Values estimated by a neural network for real and hypothetical materials (not simulated directly):

crystal & method & remark & Schottky barrier Φ$_n$ [eV] \\
\hline
Mg(0001)/YNbO$_4$(010) contact & ML-r2SCAN+rVV10 with HSE06 band edges & this method failed a lab check & 0.38 \\
YP(100)/LaTaO$_4$(001) contact & ML-r2SCAN+rVV10 with HSE06 band edges & this method failed a lab check & 1.31 \\
Pnma PtSi(101) on P42/mnm FeF2(101) & ML-r2SCAN+rVV10 with HSE06 band edges & this method failed a lab check & 2.28 \\
Cr$_5$B$_3$(101)/BaAl$_2$O$_4$(0001) contact & ML-r2SCAN+rVV10 with HSE06 band edges & this method failed a lab check & 1.42 \\
NbB$_2$(11$\bar{2}$0)/MgS(100) contact & ML-r2SCAN+rVV10 with HSE06 band edges & this method failed a lab check & 1.39 \\
Mo$_2$C(101)/Li$_2$Te(110) contact & ML-r2SCAN+rVV10 with HSE06 band edges & this method failed a lab check & 1.11 \\
TiSb$_2$(110)/Rb$_2$O(111) contact, lattice match 3 & ML-r2SCAN+rVV10 with HSE06 band edges & this method failed a lab check & 2.08 \\
Cmcm LaRh(111) on R-3c RhF3(10-14) & ML-r2SCAN+rVV10 with HSE06 band edges & this method failed a lab check & 1.29 \\